Ba2MgTi2VO8 (space group P21) was studied in ML-DFT (r2SCAN), where its formation energy from the elements equals -3.1 eV/atom.
La8Sn3BiOC2F (space group P2_1) was studied in ML-DFT (r2SCAN), where its formation energy from the elements equals -1.4 eV/atom.
Within ML-DFT (r2SCAN), ordered YInTe1.5Se0.5 (space group R3m) is found to have a formation energy from the elements of -1.2 eV/atom.
W2Si3O12 (space group P1) was studied in ML-r²SCAN+rVV10, where its formation energy from the elements equals -2.7 eV/atom.
Within ML-r²SCAN+U, aluminum titanium oxide (Al2Ti8O19) (space group C2/m) is found to have a formation energy from the elements of -3.3 eV/atom.
Within ML-DFT (r2SCAN), the Nb-Pt-Sn compound Nb6PtSn (space group Pm-3) is found to have a formation energy from the elements of -0.3 eV/atom.
scandium rhenium silicide (Sc3ReSi2) (space group Pnma) was studied in ML-DFT (r2SCAN), where its formation energy from the elements equals -0.7 eV/atom.
Within ML-DFT (r2SCAN), calcium gallium nickel boride (CaGa2Ni3B18) (space group I4/mmm) is found to have a formation energy from the elements of -0.1 eV/atom.